Approximate values from a learned model for materials that may not exist (not simulated directly)

With ML-r2SCAN meta-GGA, we obtain for V$_2$SnN (space group R3m) a spectral reflectance R(λ) at 450 nm of 49.1 %.
Calculations on InZn (space group Pm$\bar{3}$m) with ML-r2SCAN meta-GGA yield a spectral reflectance R(λ) at 450 nm of 91.0 %.
Calculations on Nb3VCr4 (space group Pmmm) with ML-r2SCAN meta-GGA yield a spectral reflectance R(λ) at 450 nm of 58.1 %.
Calculations on Sr$_3$Zn$_3$Ga$_2$ (space group Cmcm) with ML-r2SCAN meta-GGA yield a spectral reflectance R(λ) at 450 nm of 50.5 %.
With ML-r2SCAN meta-GGA, we obtain for Sr$_3$Y$_3$Cu$_3$P$_6$Pd$_7$Pt$_6$ (space group P4mm) a spectral reflectance R(λ) at 450 nm of 43.6 %.
Calculations on Ta6Zn2Co3Si10Mo9 (space group P2/m) with ML-r2SCAN meta-GGA yield a spectral reflectance R(λ) at 450 nm of 51.4 %.
With ML-r2SCAN+rVV10, we obtain for In$_4$Hf$_3$Bi$_2$ (space group C2/m) a spectral reflectance R(λ) at 450 nm of 56.4 %.
Calculations on Tm$_3$ZnNi$_2$Te$_4$Pt (space group R$\bar{3}$m) with ML-r2SCAN meta-GGA yield a spectral reflectance R(λ) at 450 nm of 36.6 %.
Calculations on LaMgAgZn (space group F$\bar{4}$3m) with ML-r2SCAN meta-GGA yield a spectral reflectance R(λ) at 450 nm of 48.0 %.
With ML-r2SCAN meta-GGA, we obtain for HfMg2Zr4Zn7Pt8 (space group Imma) a spectral reflectance R(λ) at 450 nm of 50.5 %.
With ML-r2SCAN meta-GGA, we obtain for Gd$_3$Ti$_4$Si$_8$Au$_6$ (space group I4) a spectral reflectance R(λ) at 450 nm of 48.6 %.
Calculations on CePdGa6 (space group P4/mmm) with ML-r2SCAN meta-GGA yield a spectral reflectance R(λ) at 450 nm of 58.2 %.
Calculations on ScZr3Zn8 (space group R3m) with ML-r2SCAN meta-GGA yield a spectral reflectance R(λ) at 450 nm of 46.6 %.
With ML-r2SCAN meta-GGA, we obtain for Zr$_3$Ti$_3$Mn$_2$Ir$_3$Au$_3$ (space group I4mm) a spectral reflectance R(λ) at 450 nm of 49.8 %.
Calculations on SiAs2Se4 (space group P63/mmc) with ML-r2SCAN+rVV10 yield a spectral reflectance R(λ) at 450 nm of 62.9 %.
With ML-r2SCAN meta-GGA, we obtain for Y2PtAu3Ga4 (space group P-4m2) a spectral reflectance R(λ) at 450 nm of 45.3 %.
Calculations on Sc$_6$Sn$_6$As$_5$Se$_2$N$_5$ (space group P$\bar{1}$) with ML-r2SCAN meta-GGA yield a spectral reflectance R(λ) at 450 nm of 43.7 %.
Calculations on NiTe$_8$Pd$_2$Rh (space group P2$_1$/c) with ML-r2SCAN+rVV10 yield a spectral reflectance R(λ) at 450 nm of 59.4 %.
With ML-r2SCAN meta-GGA, we obtain for PbY2O2 (space group I4/mmm) a spectral reflectance R(λ) at 450 nm of 22.6 %.
With ML-r2SCAN meta-GGA, we obtain for Ca$_2$Pt$_6$Ge (space group C2/m) a spectral reflectance R(λ) at 450 nm of 54.5 %.
With ML-r2SCAN meta-GGA, we obtain for Li$_2$Pt$_3$As (space group I4/mmm) a spectral reflectance R(λ) at 450 nm of 55.4 %.
Calculations on CaMg$_2$In$_6$Cu$_3$ (space group Cmmm) with ML-r2SCAN meta-GGA yield a spectral reflectance R(λ) at 450 nm of 74.4 %.
Calculations on Y$_6$PbO$_2$N$_3$ (space group C2/m) with ML-r2SCAN meta-GGA yield a spectral reflectance R(λ) at 450 nm of 31.0 %.
With ML-r2SCAN meta-GGA, we obtain for YCu$_4$Si$_2$ (space group Cmmm) a spectral reflectance R(λ) at 450 nm of 45.8 %.
With ML-r2SCAN meta-GGA, we obtain for YAl2 (space group Imma) a spectral reflectance R(λ) at 450 nm of 56.1 %.
With ML-r2SCAN meta-GGA, we obtain for SrMg$_6$Au$_2$ (space group P4/mmm) a spectral reflectance R(λ) at 450 nm of 80.7 %.
Calculations on Li$_2$PtAl$_3$O$_6$ (space group R$\bar{3}$m) with ML-r2SCAN meta-GGA yield a spectral reflectance R(λ) at 450 nm of 11.4 %.
With ML-r2SCAN meta-GGA, we obtain for Mg$_5$CuGa$_4$ (space group P4/mmm) a spectral reflectance R(λ) at 450 nm of 69.5 %.
Calculations on La$_3$Mg$_{12}$Sn$_{10}$Au (space group P$\bar{4}$m2) with ML-r2SCAN meta-GGA yield a spectral reflectance R(λ) at 450 nm of 57.2 %.
Calculations on CaAsBi2 (space group P-1) with ML-r2SCAN meta-GGA yield a spectral reflectance R(λ) at 450 nm of 52.1 %.
Calculations on CeAgPO (space group P4/nmm) with ML-r2SCAN meta-GGA yield a spectral reflectance R(λ) at 450 nm of 37.3 %.
Calculations on Fe$_4$CoTc$_8$Ru$_3$ (space group F$\bar{4}$3m) with ML-r2SCAN meta-GGA yield a spectral reflectance R(λ) at 450 nm of 65.9 %.